A machine-learned model estimated all of the following values to approximate the stated functional; they are not calculations or measurements. Some random noise has been added.

At the ML-estimated r2SCAN level, the best-site segregation energy (interface minus semiconductor interior) for S at an interstitial site at the interface of amorphous Y0.8Sr0.2O1.4 on Si(001) (remark: an idealized interface; a learned potential made the glass) is -2.2 eV.
Our ML-estimated r2SCAN+rVV10 estimate of the separation energy per unit area (after relaxation, impurity kept on the side that minimizes the energy) for a film of In(101) on Ta-ended tungsten carbide-type TaN(0001) with 1.3e15 H atoms per square centimetre at the interface (remark: this method has passed no lab check, and failed one on pairs that react) is about 0.8 J/m².
ML-estimated HSE06 predicts the trapping energy (energy released when the neutral cluster binds one more neutral interstitial) for the defect in Si made by adding interstitial O to a vacancy decorated with four Bi on adjacent substitutional sites to be about 0.6 eV.
The binding energy (separated minus paired, all defects neutral) for the 1NN complex of N at an interstitial site with substitutional Ru on the Hf site in HfO2 (Pca21), according to ML-estimated HSE06, is 2.4 eV.
Question: For Ag(111)/Mo-ended CuAl2-type Mo2B(001) with 1.3e15 S atoms per square centimetre between film and substrate (remark: this method has passed no lab check, and failed one on pairs that react), what is the relaxed interfacial work of separation in ML-estimated r2SCAN+rVV10? Answer: 0.80 J/m2.
The value we adopt for the ML-estimated HSE06 binding energy (energy released when two neutral defects form a neutral pair) of a defect pair in Si3N4 (P63/m) with Br occupying one N site next to B at a site normally held by Si is 6.7 eV.
For the pair binding energy (energy of the isolated neutral defects minus that of the neutral pair) of a pair of adjacent defects in TiO2 (I41/amd) comprising one Cr atom in an interstitial position and the Pt_i defect, ML-estimated HSE06 yields 1.1 eV.
With exchange and correlation described by ML-estimated r2SCAN, the segregation energy per atom (most stable interface position minus a position inside the semiconductor) for Hf at an interstitial site where ScGe meets SiGe(001) (remark: an idealized interface) is -1.9 eV.
